Estimates for ideal, clean interfaces

crystal	method	work of separation per unit area [J m⁻²]
LuS(100) deposited on YIr2(111)	estimated r2SCAN+rVV10	2.44